Neural-network predictions for possibly hypothetical materials (not first-principles results)

## W2NiPt3 (space group Cm, #8), (31-2)-oriented surface
ML-r2SCAN meta-GGA results
surface energy σ: 2.4 J/m^2